Properties predicted by machine learning for real and hypothetical materials (not calculations)

ML-DFT (r2SCAN) run on YbCdH2Br2 (P4mm) finished: electron mass m* in the basal (ab) plane = 0.4 m_0